## P6₃/mmc Cr₂AlC(101̄0)/P6₃/mmc BaAgSb(0001), fit 2
ML-r2SCAN+rVV10 results
remark: this method failed a lab check
work of separation W_sep: 0.7 J/m^2

## CrWF₆ [R3̄]
ML-HSE06 results
predicted E_gap: 2.4 eV

## ZnLa4Se2S [P2/m]
ML-r2SCAN results
bare plasma frequency ωpl: 2.4 eV

## P₁₂H₂₄Mo₂O₆S₂V [P1]
ML-r2SCAN+rVV10 results
predicted E_gap: 1.0 eV

## Cu [Fm-3m], dilute Al solute
ML-r2SCAN results
dissolution energy from the elemental solute: -0.8 eV

## Cs₃Ag₉Ru₂Pb₃Cl₃₀ [P312]
ML-r2SCAN+rVV10 results
hole mass: 5 m0

## KYZrO₄ [Pbcm], (110) surface
ML-r2SCAN results
ionization potential: 4.9 eV

## Zr₃CN₂ [C2/c]
ML-HSE06 results
predicted E_gap: 0.0 eV

## two-layer GaCoTe
ML-r2SCAN+rVV10 results
remark: this method failed a lab check
ideal work of separation: 0.39 J/m^2

## cubic LaOF [F4̄3m], V_F
ML-HSE06 results
remark: further charges may be stable
(+1/0) CTL above the VBM: 4.6 eV

## Sr₂CaNi₄ [R3̄m]
ML-r2SCAN+rVV10 results
formation energy per atom: 0.0 eV atom⁻¹

## amorphous 60HfO₂-30PbO-10SrO (mol%)
ML-r2SCAN with HSE06's shift results
remark: a learned potential made the glass; this method failed a lab check
predicted Tauc optical gap: 3.6 eV

## P4/mmm BaNb₇O₉(001)/Fm3̄m MgS(100) interface, fit 2
ML-r2SCAN+rVV10 with HSE06 band edges results
remark: this method failed a lab check
Ec − EF at the interface: 1.8 eV

## I4/mmm Y₂BiO₂(001)/P3̄1m CdAs₂O₆(101̄0) interface
ML-r2SCAN+rVV10 with HSE06 band edges results
remark: this method failed a lab check
Ec − EF at the interface: 0.1 eV

## amorphous 68.4BaO-31.6Al₂O₃ (mol%)
ML-r2SCAN+rVV10 results
remark: a learned potential made the glass
energy of formation: -3.2 eV atom⁻¹

## C₇H₃KClNO₃ [P2₁]
ML-r2SCAN+rVV10 results
predicted E_gap: 2.6 eV

## 1L SnO/TaC(100) interface
ML-r2SCAN+rVV10 with HSE06 band edges results
remark: this method failed a lab check
Ec − EF at the interface: 1.3 eV

## amorphous Sr0.6Si0.4O1.4 on 4H-SiC
ML-r2SCAN with hybrid band edges results
remark: a learned potential made the glass; this method failed a lab check
conduction band offset of the insulator with respect to the semiconductor: 1.0 eV

## LiMgZnPS [P3m1]
ML-r2SCAN results
formation energy per atom: -1.0 eV atom⁻¹

## SiGeSe₆ [Fdd2]
ML-r2SCAN+rVV10 results
bulk modulus B0: 17 GPa

## SrPdIn4 [Cmcm]
ML-r2SCAN results
room-temperature resistivity: 19 micro-ohm cm

## TbIrAs [Pnma], (101) surface
ML-r2SCAN results
surface energy σ: 1.1 J/m^2

## Zn₀.₀₆₂₅Cd₀.₄₃₇₅Mg₀.₅Se/Cd₀.₄₃₇₅Mg₀.₅₆₂₅Te heterojunction grown on CdTe(001)
ML-HSE06 with spin–orbit coupling results
remark: this method failed a lab check
valence band offset of the first layer with respect to the second layer: -0.4 eV

## Ba₂Th₂IrPt₂Pb₂ [P4/m]
ML-r2SCAN results
predicted E_gap: 0.0 eV

## Fm3̄m Ag(100)/Fd3̄m ZnAl₂O₄(110) interface
ML-r2SCAN+rVV10 with HSE06 band edges results
remark: this method failed a lab check
Ec − EF at the interface: 2.3 eV

## MgHg₂Se₃ [Imm2], Li_Mg
ML-r2SCAN+rVV10 with HSE06 band edges results
remark: further charges may be stable
(0/-1) CTL above the VBM: 0.0 eV

## Se7TeO16 [C2]
ML-HSE06 results
predicted E_gap: 3.9 eV

## W₃Co/amorphous ZrO₂
ML-r2SCAN results
remark: a learned potential made the glass
work per unit area to separate the interface without relaxation: 3.2 J/m^2

## Mg₉Sc₂In₄Sn₂Ge [Cmm2]
ML-r2SCAN results
bulk modulus B0: 53 GPa

## Mg₂SrZnSe₄ [I4̄2m]
ML-r2SCAN results
remark: without LO-TO splitting
highest Γ-point phonon frequency: 297 cm-1

## La(111) on top of orthorhombic perovskite-type CaZrO₃(001)
ML-r2SCAN+rVV10 results
remark: this method failed a lab check
work of separation W_sep: 1.5 J/m^2

## amorphous Sn0.8Tm0.2O1.9 on In2AsP
ML-r2SCAN with hybrid band edges results
remark: a learned potential made the glass; this method failed a lab check; 4f levels left out
conduction band offset of the insulator with respect to the semiconductor: 0.1 eV